Formula & Space group & Functional & Incompressibility [GPa] \\
\hline
tetragonal Ba$_3$Bi$_4$SrZn$_3$ & #123 & ML-r2SCAN+rVV10 & 34.6 \\
orthorhombic O$_4$Pd$_3$ & #62 & ML-DFT-r2SCAN & 184 \\
orthorhombic AsGaSe$_5$Sr$_2$ & #36 & ML-r2SCAN+rVV10 & 44.2 \\
GdMgLi & P-62m & ML-DFT-r2SCAN & 33.2 \\